Interstitial Ge in ZnBe4Te5 [R3m] was studied in an ML model of the study of a defect (r²SCAN, against HSE06's band edges) (remark: further charges may be stable), where its defect formation energy E_f (E_F at midgap, most favorable chemical potentials) equals 2.8 eV.
Interstitial Pd in Sm3Cu3Sb4 [I-43d] was studied in an ML model of the study of a defect (r²SCAN, against HSE06's band edges) (remark: further charges may be stable), where its defect formation energy E_f (E_F at midgap, most favorable chemical potentials) equals 1.4 eV.
Within ML-r²SCAN+rVV10 with HSE06 band edges, the point defect B_Te in Y7B7Te21P4Se5 [P4mm, #99] (in the growth that favours it most) (remark: further charges may be stable) is found to have a formation energy with the Fermi level at midgap of 3.1 eV.
Interstitial H in Mg3Al2N4 [C2/c] was studied in an ML model of the study of a defect (r²SCAN, against HSE06's band edges) (remark: further charges may be stable), where its defect formation energy E_f (E_F at midgap, most favorable chemical potentials) equals 1.1 eV.